Estimated by a model fitted to DFT

According to ML-predicted HSE, a defect pair of Na at an interstitial site and Sc replacing Zr in monoclinic zirconia (P2_1/c) has a binding energy (positive if they attract) (between neutral defects) of 5 eV. At the ML-estimated HSE level, a defect pair of H at an interstitial site and substitutional O in diamond cubic silicon shows a binding energy (positive if they attract) (O_Si(0) + H_i(0) → O_Si–H_i(0)) of 2.25 eV. According to ML-HSE, a defect pair of vanadium at an interstitial site and Mn at an interstitial site in baddeleyite-type hafnium oxide has a binding energy (positive if they attract) (between neutral defects) of 0.76 eV. At the ML-estimated HSE level, As on N's site next to interstitial Fe in wurtzite AlN (P63mc) shows a binding energy (positive if they attract) (between neutral defects) of 0.34 eV. At the estimated HSE level, a defect pair of Si replacing N and P replacing N in wurtzite gallium nitride (P6_3mc) shows a binding energy (positive if they attract) (between neutral defects) of 0.42 eV. According to ML-predicted HSE, a defect pair of Re replacing Si and P replacing Si in β-silicon nitride has a binding energy (positive if they attract) (P_Si(-1) + Re_Si(-1) → P_Si–Re_Si(-2)) of 0.78 eV. According to ML-estimated HSE, a defect pair of N at an interstitial site and Cl replacing O in β-gallium oxide has a binding energy (positive if they attract) (between neutral defects) of 1.87 eV. At the ML-predicted HSE level, a defect pair of Ni at an interstitial site and Hf replacing Cu in cuprite cuprous oxide shows a binding energy (positive if they attract) (Fermi level at the valence band's top) of -0.56 eV. According to surrogate HSE, Mg on Al's site next to Mg on Al's site in α-Al2O3 (R-3c) has a binding energy (positive if they attract) (Fermi level at the valence band's top) of 0.22 eV. According to ML-predicted HSE, a defect pair of Be at an interstitial site and Ga replacing O in HZO (HfZrO4) (Pc) (alloy with ordered site occupancy) has a binding energy (positive if they attract) (Fermi level at the conduction band's bottom) of 0.57 eV. At the ML-predicted HSE level, Li on Zn's site next to Re on Zn's site in InGaZnO4 (P2/m) (an ordered alloy) shows a binding energy (positive if they attract) (Li_Zn(-1) + Re_Zn(+3) → Li_Zn–Re_Zn(+2)) of 1.17 eV. At the ML-predicted HSE level, Si on Cd's site next to W on Cd's site in zinc-blende CdTe (F-43m) shows a binding energy (positive if they attract) (Si_Cd(+2) + W_Cd(+1) → Si_Cd–W_Cd(+3)) of -0.3 eV. At the estimated HSE level, a defect pair of F at an interstitial site and Sn replacing C in 4H-silicon carbide shows a binding energy (positive if they attract) (Sn_C(0) + F_i(+1) → Sn_C–F_i(+1)) of 1.16 eV. According to surrogate HSE, a defect pair of Na replacing Mg and C replacing O in periclase (magnesium oxide) has a binding energy (positive if they attract) (C_O(+2) + Na_Mg(-1) → C_O–Na_Mg(+1)) of 1.37 eV. At the ML-HSE level, a defect pair of Re replacing Si and P replacing Si in sinoite (disilicon dinitride oxide) shows a binding energy (positive if they attract) (P_Si(-1) + Re_Si(-1) → P_Si–Re_Si(-2)) of 0.49 eV.